Estimates, from a fitted model

# ML-estimated work function Φ [eV]
NiSn2 intermetallic 4.57
Mo2W intermetallic 4.46
VBi2 4.23
LiGa3 3.94
Ce0.85Nd0.15B6.2 (cerium neodymium boride) 2.55
Ca0.87La0.13FeAs2 (calcium lanthanum iron arsenide) 3.45
Tm0.768Co0.192Te (thulium cobalt telluride) 3.93
TiSeO 5.10
La0.25Ca0.75B6 (lanthanum calcium boride) 2.61
Ir0.15Sr0.85Au6 4.31
CeSi0.124B6.076 2.72
Ag16Se12Te2Zr3 4.91
NbPt8 5.44
TiTe1.2Se0.8 5.26
Ce2Mg4Si5Zn2 3.77
ErTeBr 4.82
CrSe2 (chromium selenide) 5.17
Zn0.27Sn1.73N2 (zinc tin nitride) 4.73
Tl2TiBr6 (thallium titanium bromide) 5.13
MnSb2As4 4.61
PbIn1.3As0.7Se4 5.07
Eu0.6Nd0.4 [Im-3m] 2.60
Ba0.35Sr0.65TiO3 4.30
Zr0.22Hf0.78C0.82 3.48
In0.2Ga0.8 4.09
SnGdAgTe3 4.70
LaSm7Rh3 2.78
Ca0.9Pr0.1 intermetallic [Im-3m] 2.75
AlGeTe [R-3m] 4.83
Co0.9975B0.0025 (cobalt boride) 4.98
Si8Ti11 4.15
Fe3O12Pd3Y4 4.39